Compound & Space group & Theory & Predicted energy gap [eV] \\
\hline
BaVSi$_2$O$_7$ & R$\bar{3}$m & ML-r2SCAN+U & 1.67 \\
MgAg$_5$P$_2$ & Immm & ML-r2SCAN & 0.00 \\
Ba10Y5Mg18Ti2Cr & P-3m1 & ML-r2SCAN & 0.00 \\
Y$_3$La$_3$Ge$_4$ & Amm2 & ML-r2SCAN & 0.00 \\
Ga$_2$BiAs & P$\bar{4}$m2 & ML-r2SCAN+rVV10 & 0.00 \\
KNaMgBr2Cl2 & Pnma & ML-r2SCAN+rVV10 & 5.03 \\
SrGeSe2 & Pmn21 & ML-r2SCAN+rVV10 & 1.26 \\
LiYTeS & R3m & ML-r2SCAN+rVV10 & 1.35 \\